Estimates for ideal, clean interfaces

| compound | theory | remark | interface separation energy [J/m^2] |
|---|---|---|---|
| CsCl-type YbIn(110) on top of trigonal Te(10-10) | surrogate r2SCAN+rVV10 | this method failed a lab check: work of separation | 1.5 |
| rutile IrO2(110) on top of cubic LaZn(110) | surrogate r2SCAN+rVV10 | - | 4.3 |